# Approximate values from a learned model for possibly hypothetical materials (not calculations)

| Formula | Space group | Case | Theory | Remark | Result |
|---|---|---|---|---|---|
| tetragonal Ge₄P₆Sr₃(110) surface | #125 | from the bulk band edges | ML-r²SCAN | - | ionization potential 3.2 eV |
| VSe₂/single-layer MoTe₂ | - | - | ML-r2SCAN+rVV10 | - | energy per unit area to separate the interface into unrelaxed slabs 0.3 J/m2 |
| rock-salt KF(100)/cubic BeSe(110) heterointerface | - | - | ML-r2SCAN+rVV10 with HSE06 band edges | - | valence band offset Ev(KF) − Ev(BeSe) -1.4 eV |
| orthorhombic BaIrNi₂SiSr₄(100) surface | #36 | - | ML-r²SCAN | - | electron work function 2.4 eV |
| SrBr2 | Fm-3m | - | ML-HSE06 | - | ion-clamped dielectric constant 3.2 |
| rhombohedral AsHf₂LaN₄(011̄5) surface | #166 | - | ML-r²SCAN | - | electron work function 3.3 eV |
| monoclinic Cu₂In₂NbPd₁₅(310) surface | #12 | - | ML-r²SCAN | - | electron work function 4.8 eV |
| cubic Pt | #225 | Pd as a dilute alloying solute | ML-r²SCAN | - | enthalpy of solution from the pure element -0.2 eV |
| orthorhombic Al₄CO₄(010) with a C15 HfMo₂(111) overlayer | - | - | ML-r2SCAN+rVV10 | this method failed a lab check | separation work 2.4 J/m2 |
| monoclinic ClDyO₃Ti(100) surface | #12 | from the bulk band edges | ML-r²SCAN | 4f levels left out | ionization potential 8.1 eV |
| monoclinic LaMnNiO₆Ra | #13 | - | ML-HSE06 | - | estimated energy band gap 0.1 eV |
| orthorhombic CaZrO₃(010) covered by antifluorite Rh₂P(111) | - | - | ML-r2SCAN+rVV10 with HSE06 band edges | this method failed a lab check | electron barrier height 2.6 eV |